Estimates from a network trained on simulations for real and hypothetical materials

[ML-r²SCAN] interface between Hf2Si and CdTe (110): areal energy density of the interface = 0.91 J/m²
[ML-r²SCAN] interface between Li and 4H-SiC (000-1): areal energy density of the interface = 1.14 J/m²